However they are worded, all statements below give machine-learned estimates of the named method's results, not calculations or measurements. Some random noise has been added.

When the Mo(110)/TiO2-ended cubic perovskite-type SrTiO3(001) interface with 0.56 ML of B (remark: this method failed a lab check: a work of adhesion's change between two substrates) is treated with ML-estimated r2SCAN+rVV10, the relaxed adhesion energy (work per area to split the interface, minimized over which surface keeps the impurity) is 2.8 J/m2.
The entry for the Mn interstitial and Br at a site normally held by F in adjacent positions in the CaF2 (Fm-3m) lattice records the ML-estimated HSE06 defect binding energy (pair and separate parts all uncharged, positive means bound) as 0.2 eV.
For a single Ta atom replacing B and S on the As sublattice in adjacent positions in the zinc-blende BAs lattice, we find the ML-estimated HSE06 binding energy (drop in energy from two distant neutral defects to one neutral pair) to be 1.3 eV.
The ML-estimated HSE06 data give the pair stabilization energy (energy saved by combining two neutral defects into a neutral complex) for a pair of adjacent defects in SiGe comprising a single C atom replacing Si and Mg on the Si sublattice as 0.3 eV.
